Surrogate-model predictions

1. film of hexagonal Ru(0001) on hexagonal ThNi₂(101̄1): ML-predicted r2SCAN+rVV10 ideal work of separation 4.01 J/m2
2. Ni(001) bonded to VB(101) (CrB type): ML-predicted r2SCAN+rVV10 (remark: this method has passed no lab check, and failed one on pairs that react) ideal work of separation 4.71 J/m2
3. Fd-3m LaRu2(100) on C2/c Cu6Sn5(001): ML-predicted r2SCAN+rVV10 ideal work of separation 2.87 J/m2
4. P63/mmc Ho(10-10) on Pm-3m NbIr3(100): ML-predicted r2SCAN+rVV10 ideal work of separation 4.98 J/m2